# Surrogate-model predictions for known or invented materials

According to ML-DFT (r2SCAN), Ir4SnP10 (space group R3m, rhombohedral) has an interband ε2 (1.5 eV) of 7.3. According to ML-DFT (r2SCAN), CaSc2P10Ir16 (space group Amm2) has an interband ε2 (1.5 eV) of 20.4. At the ML-DFT (r2SCAN) level, Pd2FeSn (space group R32, rhombohedral) shows an interband ε2 (1.5 eV) of 23.8. At the ML-DFT (r2SCAN) level, Al3V2Ag3Ge6Au4 (space group P-62m, hexagonal) shows an interband ε2 (1.5 eV) of 34.5. At the ML-r2SCAN+rVV10 level, Bi3SeS3 (space group Cmcm, orthorhombic) shows an interband ε2 (1.5 eV) of 6.9. According to ML-DFT (r2SCAN), PdCu4Zn4 (space group I4/mmm, tetragonal) has an interband ε2 (1.5 eV) of 4.70. At the ML-DFT (r2SCAN) level, MgAl16Ru5W6 (space group P2_12_12_1, orthorhombic) shows an interband ε2 (1.5 eV) of 22.1. At the ML-r2SCAN+rVV10 level, Pu3RuBr3 (space group I4_132, cubic) shows an interband ε2 (1.5 eV) of 9.4. At the ML-DFT (r2SCAN) level, Th3Rh2Au2Ge4 (space group Immm, orthorhombic) shows an interband ε2 (1.5 eV) of 18.8. According to ML-DFT (r2SCAN), Ba2CoSi (space group P4/mmm) has an interband ε2 (1.5 eV) of 12.4. According to ML-DFT (r2SCAN), Sc6Fe7Co6Ge6 (space group P4/mmm, tetragonal) has an interband ε2 (1.5 eV) of 26.0. At the ML-DFT (r2SCAN) level, Sr2OPd4Sb3 (space group P-4m2, tetragonal) shows an interband ε2 (1.5 eV) of 12.7. According to ML-r2SCAN+rVV10, Sc2V3Te6 (space group C2/m) has an interband ε2 (1.5 eV) of 6.21. At the ML-DFT (r2SCAN) level, La3Ni2Co7 (space group R-3m, rhombohedral) shows an interband ε2 (1.5 eV) of 32.9. At the ML-DFT (r2SCAN) level, Rh5NiP (space group P4/mmm, tetragonal) shows an interband ε2 (1.5 eV) of 36.8. At the ML-DFT (r2SCAN) level, Rh6Al5Ge (space group Cmmm) shows an interband ε2 (1.5 eV) of 15.8. According to ML-DFT (r2SCAN), Mg2AuZn6 (space group C2/m, monoclinic) has an interband ε2 (1.5 eV) of 36.3. At the ML-DFT (r2SCAN) level, WCo4Pt (space group F-43m) shows an interband ε2 (1.5 eV) of 38.2. At the ML-DFT (r2SCAN) level, TaPt6Mg (space group P4/mmm, tetragonal) shows an interband ε2 (1.5 eV) of 34.0. At the ML-DFT (r2SCAN) level, Mn8Zn3Fe15Co4 (space group Cmc2_1, orthorhombic) shows an interband ε2 (1.5 eV) of 26.1. According to ML-DFT (r2SCAN), Ti2Al7Mo3IrO (space group P-6m2) has an interband ε2 (1.5 eV) of 24.3. At the ML-DFT (r2SCAN) level, CaAg5In (space group I-4m2) shows an interband ε2 (1.5 eV) of 20.1. At the ML-r2SCAN+rVV10 level, Ni3Te5 (space group C2/m, monoclinic) shows an interband ε2 (1.5 eV) of 27.7. At the ML-DFT (r2SCAN) level, LaSc6AgPd10 (space group Fddd) shows an interband ε2 (1.5 eV) of 15.6.